Gd2Ge3O9 (P63/mcm) / ML-HSE06, on the structure from r2SCAN / electronic part of the relative permittivity (εel) 3.2